Estimates for ideal, clean interfaces

Calculations on a film of tetragonal Mn2Au(001) on α-MoGe2(101) with ML-predicted r2SCAN+rVV10 yield a work of separation of 3.2 J/m².

With ML-predicted r2SCAN+rVV10, we obtain for a film of rock-salt LaBi(100) on orthorhombic AlGaN2(100) [wurtzite (11-20)] (remark: this method failed a lab check: work of separation) a work of separation of 1 J/m².

Calculations on Cmcm TiSi2(021) on Fm-3m Rh(111) with ML-predicted r2SCAN+rVV10 yield a work of separation of 4.7 J/m².

With ML-predicted r2SCAN+rVV10, we obtain for Fe(110) deposited on Mg-terminated KMgF3(001) (remark: this method failed a lab check: a work of adhesion's change between two substrates) a work of separation of 0.6 J/m².